Properties predicted by machine learning for possibly hypothetical materials.

Task: estimate the ML-r2SCAN+rVV10 with HSE06 band edges result for indium(101)/1L indium monoselenide (remark: this method failed a lab check).
Answer: electron barrier 0.11 eV